A fitted model's guesses for real and hypothetical materials (not calculations)

When Mn3O4 [I41/a] is calculated with ML-r2SCAN+U and HSE06, the static dielectric constant ε_0 is 13.
When RbLiCrO4 [P6_3] is calculated with ML-DFT (r2SCAN), the formation energy from the elements is -2.2 eV per atom.
When TiMoSn [Pnma] is calculated with ML-DFT (r2SCAN), the K_0 is 147 GPa.
We ran ML-DFT (r2SCAN) on a ScNiGa2/InGaP2 (001) stack and found that its interfacial energy is 0.2 J m-2.
We ran ML-DFT (r2SCAN) on CdB3O4(OH)3 [P2_1/c] and found that its K_0 is 71 GPa.
We ran ML-DFT (r2SCAN) on a Ta2C/GaAs (001) stack and found that its interfacial energy is 1.2 J m-2.
We ran ML-r2SCAN+U on KMo2O2Cl7 [C2/c] (remark: without LO-TO splitting) and found that its highest Γ-point phonon frequency is 1067 cm⁻¹.
When a film of In3Ta on a-HfO2 is calculated with ML-DFT (r2SCAN) (remark: a learned potential made the glass), the unrelaxed W_sep is 0.6 J m-2.